Output of a DFT surrogate for real and hypothetical materials (not simulated directly).

monolayer WSe2 on RuO2(110); ML-r²SCAN+rVV10; work of adhesion W_adh for rigid separation 0.42 J m-2